These calculated values have been blurred a little, so none is exact.

The predicted unrelaxed work of separation for a largely disordered BeRh/a-ZrO2 stack, interfacial oxygen 4.5 nm⁻² (remark: a learned potential made the glass), using approximate r2SCAN, is 4.6 J/m².
The top of the highest hop in which the guest moves obtained with approximate r2SCAN for V_O-mediated S_O diffusion in BeO (No. 186, wurtzite, q=+2) is 0.56 eV.
[approximate r2SCAN] The unrelaxed work of separation for a largely disordered LaPt/a-Al2O3 stack, interfacial oxygen 4.5 nm⁻² (remark: a learned potential made the glass) is 2.8 J/m².
Evaluating the work of separation for F-43m AlAs(110) on P63cm YInO3(11-20) with approximate r²SCAN+rVV10 gives about 1.6 J/m².
At the approximate r2SCAN level, the free energy of segregation to grain boundaries for Cd in Mo at 500 K is -1.3 eV.
The approximate HSE06 prediction for the binding energy (positive if they attract) (between neutral defects) of a defect pair of a Ti substitutional on Hf and the O self-interstitial in o-HfO2 (No. 29) is -0.25 eV.
The approximate r²SCAN+rVV10 number for the unrelaxed work of separation of WSSe monolayer (S side down) contacted by TaN(110) is 1.4 J/m².
The value we adopt for the approximate dielectric-dependent hybrid + SOC electron barrier from the first layer into the second of β-Al0.5In0.5GaO3/β-Al1.25In0.5Ga0.25O3 on β-Al0.25In0.25Ga1.5O3(−201) is 0.53 eV.
For the binding energy (positive if they attract) (between neutral defects) for a defect pair of a Sn substitutional on Si and the K interstitial in α-quartz SiO2 (remark: the host may rearrange around Sn_Si–K_i(0)), the approximate HSE06 value is about 2.9 eV.
Based on approximate r²SCAN with HSE06 band edges, the hole barrier for NiGa on ZnSe(001) (remark: this method failed a lab check: a barrier's change between two contacts on one III–V crystal; this method failed a lab check: a barrier's change between two nitrides or other such compounds on Si or Ge) is estimated at about 1.58 eV.
Applied to a film of AgAlSe2(101) on TiO2(110) [P4_2/mnm], approximate r²SCAN+rVV10 gives the work of separation as about 0.82 J/m².
The segregation energy per defect obtained with approximate r²SCAN (Ansatz, relaxing) for a (10-11) GB in Ru with C inserted in interstice 2 is -0.81 eV.
